{"formula": "Si8H20N22O6", "sg": "P-1, no. 2", "xc": "ML-r2SCAN+rVV10", "m_dh* [mₑ]": 7.8}